1. amorphous Sb9Te91 (at.%): ML-r2SCAN+rVV10 (remark: a learned potential made the glass) per-atom formation energy 0.10 eV atom⁻¹
2. amorphous (ZnO)0.677(SnO2)0.281(In2O3)0.042: ML-r2SCAN+rVV10 (remark: a learned potential made the glass) per-atom formation energy -1.65 eV atom⁻¹
3. amorphous (SiO2)0.658(In2O3)0.128(Ga2O3)0.107(Al2O3)0.107: ML-r2SCAN+rVV10 (remark: a learned potential made the glass) per-atom formation energy -2.61 eV atom⁻¹
4. amorphous (Al2O3)0.342(SiO2)0.349(GeO2)0.309: ML-r2SCAN+rVV10 (remark: a learned potential made the glass) per-atom formation energy -2.74 eV atom⁻¹
5. amorphous Sb28As64Se8: ML-r2SCAN+rVV10 (remark: a learned potential made the glass) per-atom formation energy 0.08 eV atom⁻¹
6. amorphous (ZnO)0.715(ZrO2)0.249(In2O3)0.036: ML-r2SCAN+rVV10 (remark: a learned potential made the glass) per-atom formation energy -2.21 eV atom⁻¹
7. amorphous W63Ga27N10 (at.%): ML-r2SCAN (remark: a learned potential made the glass) per-atom formation energy 0.27 eV atom⁻¹
8. Zn51Ni49 glass (at.%): ML-r2SCAN (remark: a learned potential made the glass) per-atom formation energy -0.11 eV atom⁻¹